According to ML-r2SCAN+rVV10, the (110) surface of PbTi2O6 in Pbcn has a surface energy of 1.26 J m-2.